Estimated by a model fitted to DFT

We ran ML-HSE06 on a substitutional tungsten dopant neighboring hydrogen in an interstitial position in Si-I (remark: shallow levels aren't counted) and found that its (+/0) CTL above the VBM is 0.77 eV.
We ran ML-predicted HSE06 on hafnium-site tin neighboring nitrogen in an interstitial position in baddeleyite-type HfO<sub>2</sub> (remark: shallow levels aren't counted) and found that its (-/3-) CTL above the VBM is 3.67 eV.